Machine-learning estimates, not calculations

{"formula": "rutile SnO2", "case": "first-neighbour pair formed by N substituting for O and one Cl atom in an interstitial position", "xc": "ML-predicted HSE06", "binding energy (positive if they attract) (N_O(-1) + Cl_i(+1) → N_O–Cl_i(0)) [eV]": 1.24}
{"formula": "crystalline InGaZnO4, with Ga and Zn ordered in rows", "case": "scandium at an indium site next to silicon in place of one oxygen atom", "xc": "ML-HSE06", "E_B (neutral) [eV]": 0.12}
{"formula": "diamond cubic Si", "case": "Li_i-Ni_i pair", "xc": "surrogate HSE06", "binding energy in the neutral charge state [eV]": 0.08}
{"formula": "zinc-blende ZnS", "sg": "F-43m", "case": "nearest-neighbour pair of Y on the Zn sublattice and one Fe atom in an interstitial position", "xc": "surrogate HSE06", "binding energy for all-neutral constituents [eV]": 0.45}
{"formula": "β-Ga2O3", "case": "Ta-on-Ga substitution immediately neighbouring the O interstitial", "xc": "estimated HSE06", "energy lowering upon pairing, Ta_Ga(+2) + O_i(-2) → Ta_Ga–O_i(0) [eV]": 2.87}
{"formula": "wurtzite GaN", "sg": "P63mc", "case": "nitrogen atom occupying a gallium site next to a Sc_Ga substitution", "xc": "ML-estimated HSE06", "stabilization energy of the pair in N_Ga(-1) + Sc_Ga(0) → N_Ga–Sc_Ga(-1) [eV]": 0.62}
{"formula": "zinc-blende GaAs", "case": "interstitial C atom adjacent to the S-on-As substitution", "xc": "surrogate HSE06", "binding energy (positive if they attract) (S_As(+1) + C_i(0) → S_As–C_i(+1)) [eV]": 0.43}
{"formula": "polar orthorhombic HfO2", "case": "single S atom replacing O directly beside one Ta atom in place of a host Hf atom", "xc": "ML-estimated HSE06", "pair binding energy (S_O(0) + Ta_Hf(-2) → S_O–Ta_Hf(-2)) [eV]": 1.01}
{"formula": "3C-GaP", "case": "Be substituting for Ga as a nearest neighbour of the S_P substitutional defect", "xc": "ML-HSE06", "binding energy evaluated at the valence band's top [eV]": 0.63}
{"formula": "2H-WS2", "case": "complex of interstitial Li and an extra H atom between lattice sites at nearest-neighbour separation", "xc": "estimated HSE06", "binding energy with pair and constituents neutral [eV]": 1.44}
{"formula": "tetragonal SrTiO3", "sg": "I4/mcm", "case": "interstitial N adjacent to a vacancy on the O sublattice", "xc": "estimated HSE06", "Fermi-level-dependent binding energy at the conduction band's bottom [eV]": 0.72}
{"formula": "bixbyite In2O3", "case": "first-neighbour pair formed by Cl at a site normally held by O and F substituting for O", "xc": "ML-HSE06", "defect-pair binding energy for Cl_O(+1) + F_O(+1) → Cl_O–F_O(+2) [eV]": -0.27}
{"formula": "rock-salt MgO", "case": "nearest-neighbor pair of an extra, interstitial Cr atom and a N atom occupying an O site", "xc": "surrogate HSE06", "neutral binding energy [eV]": 3.7}
{"formula": "GaSb-I", "case": "Mo_Ga-F_i complex", "xc": "ML-HSE06", "binding energy in the neutral charge state [eV]": 0.81}
{"formula": "4H-SiC", "case": "nearest-neighbour pair of the F interstitial and a vacancy on the C sublattice", "xc": "ML-estimated HSE06", "pair binding energy (v_C(+1) + F_i(+1) → v_C–F_i(+2)) [eV]": 3.11}
{"formula": "anatase TiO2", "case": "F_O-N_i pair", "xc": "estimated HSE06", "binding energy associated with F_O(+1) + N_i(+1) → F_O–N_i(+2) [eV]": -0.01}
{"formula": "zinc-blende InP", "case": "K substituting for In immediately neighbouring a single Ni atom replacing In", "xc": "ML-HSE06", "binding energy evaluated at mid-gap [eV]": 0.26}
{"formula": "h-BN", "sg": "P63/mmc", "case": "O-on-N substitution paired with a single Na interstitial at nearest-neighbour distance", "xc": "estimated HSE06", "binding energy (positive if they attract) (O_N(+1) + Na_i(+1) → O_N–Na_i(+2)) [eV]": -1.92}
{"formula": "wurtzite ZnO", "case": "Na_Zn-Sc_Zn pair", "xc": "ML-HSE06", "binding energy for Na_Zn(-1) + Sc_Zn(+1) → Na_Zn–Sc_Zn(0) [eV]": 0.55}
{"formula": "Hf0.5Zr0.5O2 in hafnia's polar orthorhombic form, with Hf and Zr in alternate (001) planes", "case": "1NN complex of a single Ge atom replacing Zr with a single Ge atom replacing Zr", "xc": "ML-HSE06", "energy released by the reaction Ge_Zr(0) + Ge_Zr(0) → Ge_Zr–Ge_Zr(0) [eV]": 0.36}
{"formula": "theta-Al2O3", "sg": "C2/m", "case": "complex of a single Cl interstitial and one P atom in place of a host Al atom at nearest-neighbour separation", "xc": "ML-estimated HSE06", "binding energy of the pair in charge state +1 [eV]": 2.01}
{"formula": "quartz (SiO2)", "sg": "P3221", "case": "Al on Si's site next to N on O's site", "xc": "surrogate HSE06", "binding energy (positive if they attract) (Al_Si(-1) + N_O(-1) → Al_Si–N_O(-2)) [eV]": -1.78}
{"formula": "alpha-SnO", "case": "one Mn atom in place of a host Sn atom directly beside the Y_Sn substitutional defect", "xc": "estimated HSE06", "pair binding energy for a Fermi level at the valence band's top [eV]": 0.07}
{"formula": "monoclinic ZrO2", "sg": "P21/c", "case": "Cl on the O site next to a Cr interstitial", "xc": "surrogate HSE06", "binding energy associated with Cl_O(0) + Cr_i(-1) → Cl_O–Cr_i(-1) [eV]": 0.66}